Rough figures, taken from calculations and perturbed at random.

For the Schottky barrier height for electrons of the Yb3Si5/InGaAs2 (001) metal-semiconductor junction (remark: this method failed a lab check: a barrier's change between two contacts on one III–V crystal; this method failed a lab check: a barrier's change between two nitrides or other such compounds on Si or Ge), approximate r2SCAN with HSE06 band edges yields about 0.02 eV.
With the approximate r2SCAN+rVV10 with HSE06 band edges functional, the Schottky barrier height for electrons for TiTc (100) (Pm-3m)/Y2Ti2O7 (100) (Fd-3m) (remark: this method failed a lab check: a barrier's change between two metals on one substrate) works out to about 0.83 eV.
Applied to I4/mmm Pa(110) on Fd-3m MgAl2O4(111) (remark: this method failed a lab check: a barrier's change between two metals on one substrate), approximate r2SCAN+rVV10 with HSE06 band edges gives the Schottky barrier height for electrons as about 1.94 eV.
The short answer is that the approximate r2SCAN with HSE06 band edges Schottky barrier height for electrons for the ZrAs/AlN (000-1) metal-semiconductor junction (remark: this method failed its lab check) is about 2.7 eV.
The entry for Fd-3m YRh2(110) on Fd-3m La2Hf2O7(110) (remark: this method failed a lab check: a barrier's change between two metals on one substrate) records the approximate r2SCAN+rVV10 with HSE06 band edges Schottky barrier height for electrons as 2.22 eV.
If you need the Schottky barrier height for electrons for the Ir2Si/Si (100) metal-semiconductor junction, with Al segregated at the interface (remark: this method failed its lab check), approximate r2SCAN with HSE06 band edges gives 0.5 eV.
The approximate r2SCAN+rVV10 with HSE06 band edges value of the Schottky barrier height for electrons for Ir (111) on a rock salt-type LiCl (001) substrate is about 4.23 eV.
Next is the interface between a-Hf0.8Pr0.2O1.9 and GaN (remark: a learned potential made the glass; this method failed a lab check: barrier for electrons; 4f levels left out), where approximate r2SCAN with hybrid band edges puts the conduction-band offset (Hf0.8Pr0.2O1.9 minus GaN) at 1.9 eV.
Evaluating the conduction-band offset (Si0.6Al0.4O1.54N0.17 minus GaN) for amorphous Si0.6Al0.4O1.54N0.17 on GaN (remark: a learned potential made the glass; this method failed a lab check: barrier for electrons) with approximate r2SCAN with hybrid band edges gives 3.9 eV.
For the Schottky barrier height for electrons for Ti3AlC2 (0001) (P6_3/mmc)/Al4CO4 (110) (Cmc2_1) (remark: this method failed a lab check: a barrier's change between two metals on one substrate), the approximate r2SCAN+rVV10 with HSE06 band edges value is 1.92 eV.
Within the approximate r2SCAN+rVV10 with HSE06 band edges approximation, the Schottky barrier height for electrons for NiAl(110) on K-ended KMgF3(001) (cubic perovskite structure) (remark: the interface didn't stay intact) takes the value 3.7 eV.
